## quadruple perovskite SrCu<sub>3</sub>Ru<sub>4</sub>O<sub>12</sub>, V<sub>Sr</sub><sup>×</sup> center, Sr-rich
ML-r2SCAN results
E<sub>form</sub>: 5.98 eV

## monoclinic GeRuSi<sub>2</sub> (No. 4), V<sub>Ge</sub><sup>×</sup> center, Ge-rich
ML-r2SCAN results
E<sub>form</sub>: 1.73 eV

## tetragonal TiPoO<sub>4</sub> (No. 115), V<sub>O</sub><sup>×</sup> center, O-rich
ML-r2SCAN results
E<sub>form</sub>: 3.10 eV

## orthorhombic Ti<sub>6</sub>BiGe<sub>4</sub> (No. 63), V<sub>Bi</sub><sup>×</sup> center, Bi-rich
ML-r2SCAN results
E<sub>form</sub>: 2.47 eV

## rhombohedral In<sub>3</sub>O (No. 155), V<sub>In</sub><sup>×</sup> center, In-rich
ML-r2SCAN results
E<sub>form</sub>: 0.42 eV

## tetragonal Zr<sub>4</sub>FeAg (No. 124), V<sub>Zr</sub><sup>×</sup> center, Zr-rich
ML-r2SCAN results
E<sub>form</sub>: 2.47 eV

## tetragonal MnIn<sub>12</sub>Ag<sub>3</sub> (No. 123), V<sub>Ag</sub><sup>×</sup> center, Ag-rich
ML-r2SCAN results
E<sub>form</sub>: 0.18 eV

## rhombohedral Si<sub>2</sub>CO<sub>2</sub> (No. 160), V<sub>O</sub><sup>×</sup> center, O-rich
ML-r2SCAN+rVV10 results
E<sub>form</sub>: 5.72 eV

## orthorhombic La<sub>3</sub>IrGe<sub>2</sub> (No. 62), V<sub>La</sub><sup>×</sup> center, La-rich
ML-PBEsol results
E<sub>form</sub>: 3.17 eV

## LiHg2GaSe4 (Cmm2), neutral Li vacancy, Li-rich
ML-r2SCAN results
E<sub>form</sub>: 2.88 eV

## orthorhombic Hf<sub>3</sub>O<sub>3</sub>N<sub>2</sub> (No. 63), V<sub>O</sub><sup>×</sup> center, O-rich
ML-r2SCAN results
E<sub>form</sub>: 6.60 eV

## rhombohedral La<sub>2</sub>ZnSnO<sub>6</sub> (No. 148), V<sub>O</sub><sup>×</sup> center, O-rich
ML-r2SCAN results
E<sub>form</sub>: 4.70 eV

## monoclinic Na<sub>5</sub>In<sub>2</sub>SbTe<sub>4</sub>S<sub>4</sub> (No. 3), V<sub>Na</sub><sup>×</sup> center, Na-rich
ML-r2SCAN+rVV10 results
E<sub>form</sub>: 2.87 eV

## triclinic Fe<sub>2</sub>Pt<sub>2</sub>O<sub>7</sub> (No. 2), V<sub>O</sub><sup>×</sup> center, O-rich
ML-r2SCAN+U results
E<sub>form</sub>: 2.30 eV

## sodalite-type Ca<sub>4</sub>Al<sub>6</sub>O<sub>12</sub>Te, V<sub>Al</sub><sup>×</sup> center, Al-rich
ML-r2SCAN results
E<sub>form</sub>: 12.75 eV

## Cr7Te8 (C2/m), neutral Te vacancy, Te-rich
ML-r2SCAN+D4 results
E<sub>form</sub>: 2.17 eV

## monoclinic Tb<sub>2</sub>Y<sub>2</sub>Pd (No. 15), V<sub>Tb</sub><sup>×</sup> center, Tb-rich
ML-r2SCAN results
E<sub>form</sub>: 1.93 eV

## trigonal LiTlGeF<sub>6</sub> (No. 149), V<sub>Ge</sub><sup>×</sup> center, Ge-rich
ML-r2SCAN results
E<sub>form</sub>: 11.22 eV

## FeBa2NbO6 (Fm-3m), neutral O vacancy, O-rich
ML-HSE06 results
E<sub>form</sub>: 4.59 eV

## monoclinic Ca<sub>2</sub>NiSbO<sub>6</sub> (No. 11), V<sub>O</sub><sup>×</sup> center, O-rich
ML-r2SCAN+U results
E<sub>form</sub>: 1.04 eV

## tetragonal Mg<sub>3</sub>Cd<sub>3</sub>MoWO<sub>12</sub> (No. 139), V<sub>W</sub><sup>×</sup> center, W-rich
ML-r2SCAN results
E<sub>form</sub>: 14.46 eV

## tetragonal MgSe (No. 140), V<sub>Se</sub><sup>×</sup> center, Se-rich
ML-r2SCAN+rVV10 results
E<sub>form</sub>: 4.12 eV

## orthorhombic LiBa<sub>3</sub>LaTeO<sub>8</sub> (No. 63), V<sub>O</sub><sup>×</sup> center, O-rich
ML-r2SCAN+rVV10 results
E<sub>form</sub>: 3.21 eV

## rhombohedral TiCr<sub>2</sub>C<sub>2</sub> (No. 166), V<sub>C</sub><sup>×</sup> center, C-rich
ML-LDA results
E<sub>form</sub>: 1.34 eV

## orthorhombic TbCoF<sub>2</sub> (No. 63), V<sub>Co</sub><sup>×</sup> center, Co-rich
ML-r2SCAN results
E<sub>form</sub>: 0.09 eV

## triclinic TaBr<sub>4</sub>Cl (No. 2), V<sub>Cl</sub><sup>×</sup> center, Cl-rich
ML-r2SCAN results
E<sub>form</sub>: 3.22 eV

## UGe (Cmcm), neutral Ge vacancy, Ge-rich
ML-r2SCAN results
E<sub>form</sub>: 2.38 eV

## rhombohedral LiZn<sub>2</sub>PSe (No. 160), V<sub>Se</sub><sup>×</sup> center, Se-rich
ML-r2SCAN results
E<sub>form</sub>: 4.16 eV

## tetragonal MoNi<sub>3</sub> (No. 139), V<sub>Ni</sub><sup>×</sup> center, Ni-rich
ML-r2SCAN results
E<sub>form</sub>: 1.93 eV

## hexagonal Pr<sub>3</sub>V<sub>3</sub>Ni<sub>18</sub>Sb<sub>13</sub> (No. 193), v<sub>Ni</sub><sup>×</sup> center, Ni-rich
ML-r2SCAN results
E<sub>form</sub>: -0.11 eV

## orthorhombic Mg<sub>12</sub>Be<sub>3</sub>Si<sub>3</sub>N<sub>14</sub> (No. 36), V<sub>N</sub><sup>×</sup> center, N-rich
ML-r2SCAN results
E<sub>form</sub>: 4.31 eV

## hexagonal Ta<sub>2</sub>MoN<sub>3</sub> (No. 189), V<sub>N</sub><sup>×</sup> center, N-rich
ML-r2SCAN results
E<sub>form</sub>: 2.09 eV